Estimates for ideal, clean interfaces

hexagonal NbGe2(10-10)/tetragonal Nb5Si3(110) stack
functional: estimated r2SCAN+rVV10
W_sep: 4.09 J m⁻²